Output of a DFT surrogate for real and hypothetical materials.

When WC on Si(111), with segregated Se is calculated with ML-r2SCAN with HSE06 band edges (remark: this method failed a lab check), the electron barrier height is 0.32 eV. When Ni on Zn's site in Zn3GaAlSe6 (R3) is calculated with ML-r2SCAN with HSE06 band edges (remark: further charges may be stable), the donor level (1+/0) above Ev is 0.29 eV. We ran ML-r2SCAN+U on WCaMn₂O₆ (#1) (absolute temperature 300 K) and found that its lattice thermal conductivity κl in the absence of isotopic disorder is 3.15 W/m·K. We ran ML-r2SCAN with HSE06 band edges on O-site Cl (ClO) in dibismuth trimolybdenum dodecaoxide (Bi₂Mo₃O₁₂) (#14) (growth conditions giving the lowest defect formation energy) (remark: further charges may be stable) and found that its defect formation energy at mid-gap is 0.50 eV. When FeSe₂ (010) covered by Ti₂AlC (0001) is calculated with ML-r2SCAN+rVV10 with HSE06 band edges (remark: this method failed a lab check), the electron barrier height is 1.22 eV. We ran ML-DFT (r2SCAN) on WTi₅C₆ (#1) and found that its bulk modulus B0 is 283 GPa. When O vacancy in CaSi2O5 (P-1) (in the growth that favours it most) is calculated with ML-r2SCAN with HSE06 band edges (remark: further charges may be stable), the defect formation energy at mid-gap is 1.34 eV. When a neutral N monovacancy (VN) in TaMo₃N₂ (#151) (N-rich growth conditions) is calculated with ML-DFT (r2SCAN), the E_form is 1.90 eV. We ran ML-DFT (r2SCAN) on La2CuSe4 (C2) (at 300 K) and found that its lattice thermal conductivity κl in the absence of isotopic disorder is 0.86 W/m·K. We ran ML-DFT (r2SCAN) on a neutral Zn monovacancy (VZn) in ZnPt₃Ca₂As₄ (#115) (Zn-rich growth conditions) and found that its E_form is 0.60 eV. We ran ML-r2SCAN+rVV10 with HSE06 band edges on monolayer arsenene on Os(0001) (remark: this method failed a lab check) and found that its electron barrier height is 0.86 eV. When a β-Al₀.₂₅In₀.₅Ga₁.₂₅O₃/β-Ga₂O₃ heterostructure on β-Al₀.₂₅Ga₁.₇₅O₃(2̄01) is calculated with an ML model of a dielectric-dependent hybrid + spin-orbit coupling (remark: this method failed a lab check), the conduction band lineup (β-Ga₂O₃ measured from β-Al₀.₂₅In₀.₅Ga₁.₂₅O₃) is 0.09 eV.